Machine-learning estimates, not calculations

formula & space group & system & theory & result \\
\hline
diamond cubic silicon & - & complex formed by substitutional zinc and substitutional antimony & ML-predicted HSE06 hybrid DFT & pairing energy (E$_F$ at the VBM, positive means attraction) 0.54 eV \\
beta-Si3N4 & P63/m & Ag on Si's site next to Sc on Si's site & surrogate HSE06 hybrid DFT & pairing energy ($\mathrm{Ag_{Si}}$ (q = -2) + $\mathrm{Sc_{Si}}$ (q = -1) -> ($\mathrm{Ag_{Si}}$-$\mathrm{Sc_{Si}}$) (q = -3), positive means attraction) -0.73 eV \\
quartz (silica) & P3$_2$21, #154 & complex formed by a missing oxygen atom and iodine incorporated on the oxygen sublattice & ML-estimated HSE06 hybrid DFT & pairing energy (E$_F$ at the VBM, positive means attraction) -0.71 eV \\
hexagonal gallium nitride & - & complex formed by chlorine at an interstitial site and silicon incorporated on the gallium sublattice & ML-estimated HSE06 hybrid DFT & pairing energy (E$_F$ at the CBM, positive means attraction) 0.64 eV \\
monoclinic hafnium oxide & P2$_1$/c, #14 & complex formed by nitrogen at an interstitial site and lanthanum incorporated on the hafnium sublattice & ML-HSE06 hybrid DFT & pairing energy (E$_F$ at midgap, positive means attraction) 0.18 eV \\
4H-silicon carbide & P6$_3$mc, #186 & complex formed by vanadium at an interstitial site and zinc incorporated on the silicon sublattice & ML-estimated HSE06 hybrid DFT & pairing energy (E$_F$ at midgap, positive means attraction) 2.74 eV \\
sapphire (alumina) & - & complex formed by titanium incorporated on the aluminum sublattice and arsenic incorporated on the oxygen sublattice & ML-predicted HSE06 hybrid DFT & pairing energy (E$_F$ at midgap, positive means attraction) 1.62 eV \\
wurtzite aluminum nitride & P6$_3$mc, #186 & complex formed by oxygen at an interstitial site and tin incorporated on the aluminum sublattice & ML-HSE06 hybrid DFT & pairing energy (E$_F$ at midgap, positive means attraction) 0.79 eV \\
InGaZnO4 & P2/m & Sr on In's site next to Zn on Ga's site, an ordered alloy & ML-HSE06 hybrid DFT & pairing energy (E$_F$ at midgap, positive means attraction) -0.36 eV \\